Estimates for ideal, clean interfaces

Ti3AlN(100) on a LiTl(100) substrate was studied in estimated r2SCAN+rVV10, where its work of separation equals 1.63 J m-2.
Within estimated r2SCAN+rVV10, ZrTe3(001) on a FeB(210) substrate is found to have a work of separation of 0.95 J m-2.
Within estimated r2SCAN+rVV10, P212121 Ag2SiO3(011) on R-3m Sr2NI(10-14) is found to have a work of separation of 1.45 J m-2.
Within estimated r2SCAN+rVV10, PdTe(0001) on a RbAu(110) substrate (remark: this method failed a lab check: work of separation) is found to have a work of separation of 0.89 J m-2.
Within estimated r2SCAN+rVV10, La(001) deposited on Ca-terminated CaSnO3(010) (orthorhombic perovskite structure) (remark: this method failed a lab check: a work of adhesion's change between two substrates) is found to have a work of separation of 1.32 J m-2.
Li3Sb(110) on a MnF2(100) substrate was studied in estimated r2SCAN+rVV10, where its work of separation equals 1.3 J m-2.
Ir3Si4(100) on an OsP2(010) substrate was studied in estimated r2SCAN+rVV10 (remark: this method failed a lab check: work of separation), where its work of separation equals 2.55 J m-2.
Ti3B4(001) on a Ti2AlN(10-10) substrate was studied in estimated r2SCAN+rVV10, where its work of separation equals 2.63 J m-2.
Within estimated r2SCAN+rVV10, Y2BiO2(101) on a WTe2(001) substrate is found to have a work of separation of 0.65 J m-2.
Within estimated r2SCAN+rVV10, bcc W(100) on a Ba4Sb2O(001) substrate (remark: this method failed a lab check: work of separation) is found to have a work of separation of 1.58 J m-2.
Within estimated r2SCAN+rVV10, P63/mmc Ho(0001) on I41/amd Mo2N(001) is found to have a work of separation of 3.48 J m-2.
Within estimated r2SCAN+rVV10, ThTe(100) on a LuIr2(100) substrate is found to have a work of separation of 4.56 J m-2.
Ca3WO6(10-1) on a Si(111) substrate was studied in estimated r2SCAN+rVV10, where its work of separation equals 1.9 J m-2.
Within estimated r2SCAN+rVV10, Ga(010) deposited on Al-terminated Ti2AlN(0001) (211 MAX structure) (remark: this method has passed no lab check, and failed one on pairs that react) is found to have a work of separation of 1.96 J m-2.
Within estimated r2SCAN+rVV10, PdGa(100) on a Nd2O2S(0001) substrate (remark: this method failed a lab check: work of separation) is found to have a work of separation of 0.96 J m-2.
Within estimated r2SCAN+rVV10, RbI(110) on a KNdS2(10-14) substrate is found to have a work of separation of 0.28 J m-2.